All values below are estimates from a machine-learned model of what the named method would give, not calculations or measurements. Some random noise has been added.

The value we adopt for the ML-estimated r2SCAN interface segregation energy of the Zr (hcp)/Ge(001) heterointerface hosting C substituting for Ge (remark: an idealized interface) is -1.2 eV.
The bulk-to-interface segregation energy obtained with ML-estimated r2SCAN for a single C interstitial located at the Si(001)/amorphous Hf0.5Zr0.5O1.45N0.36 boundary (remark: an idealized interface; a learned potential made the glass) is -1.2 eV.
Density functional theory with ML-estimated r2SCAN puts the bulk-to-interface transfer energy (dopant energy at the best interface site minus that in the semiconductor) for interstitial Cr placed at the Zn-on-SiGe(001) interface (remark: an idealized interface) at about -1.4 eV.
ML-estimated r2SCAN predicts the interfacial segregation energy (energy at the preferred interface site, taking the semiconductor interior as zero) for the F_i defect in the interfacial region of La/Si(110) (remark: an idealized interface) to be -3.31 eV.
If ML-estimated r2SCAN is used for the S_Si substitutional defect sitting between the Pd3B (relaxed from COD 1511295) film and the Si(001) surface (remark: an idealized interface), the resulting interfacial segregation energy is -2.3 eV.
The segregation energy (minimum dopant energy over interface sites minus its energy within the semiconductor) obtained with ML-estimated r2SCAN for an interface between Pt2Si and Si(111) containing interstitial Mo (remark: an idealized interface) is -2.4 eV.
The ML-estimated r2SCAN segregation energy (energy change on moving the dopant from inside the semiconductor to its most stable interface site) for the Al-on-Ge substitution at an interface site in the TiSi/Ge(110) stack (remark: an idealized interface) is -1.0 eV.
Property: energy of segregation (dopant at the optimal interface site minus dopant in the semiconductor); system: the amorphous Ga0.9Al0.1O1.5/Si(001) interface with N occupying one Si site (remark: an idealized interface; a learned potential made the glass); ML-estimated r2SCAN value: -1.8 eV.
The ML-estimated r2SCAN functional places the energy of segregation (dopant at the optimal interface site minus dopant in the semiconductor) for the S_i defect at the interface between Y (hcp) and Si(111) (remark: an idealized interface) at -7.8 eV.
ML-estimated r2SCAN | a single W interstitial at the junction of Sc and Ge(001) (remark: an idealized interface) | segregation energy (minimum dopant energy over interface sites minus its energy within the semiconductor) | -2.3 eV
The short answer is that the ML-estimated r2SCAN energy of segregation (dopant at the optimal interface site minus dopant in the semiconductor) for an interstitial Au atom at the interface that Ge(111) forms with Au (fcc) (remark: an idealized interface) is about -1.3 eV.
The ML-estimated r2SCAN prediction for the best-site segregation energy of the Mo_i defect at the plane of contact between TaGe2 (CrSi2 type) and Si(110) (remark: an idealized interface) is -2.4 eV.
For one Zn atom in an interstitial position at the Ir/SiGe(110) interface (remark: an idealized interface), the interfacial dopant segregation energy at the ML-estimated r2SCAN level of theory is -2.6 eV.
Q: What is the ML-estimated r2SCAN segregation energy (final minus initial energy as the dopant leaves the semiconductor interior for the best interface site) for the Fe_i defect where C49-TiSi2 meets SiGe(001) (remark: an idealized interface)? A: -2.8 eV.
Note that the ML-estimated r2SCAN segregation energy per atom (most stable interface position minus a position inside the semiconductor) for substitutional As on the Si site sitting between the WNi4 (relaxed from COD 1523560) film and the Si(110) surface (remark: an idealized interface) is -0.9 eV.
With exchange and correlation described by ML-estimated r2SCAN, the segregation energy (minimum dopant energy over interface sites minus its energy within the semiconductor) for C at an interstitial site at the interface of CoSi2 (fluorite type) on Si(111) (remark: an idealized interface) is about -2.0 eV.
When an interface between Hf3Si2 and Si(111) containing the B interstitial (remark: an idealized interface) is treated with ML-estimated r2SCAN, the segregation energy (negative when the best interface site is more stable than a site inside the semiconductor) is about -3.62 eV.
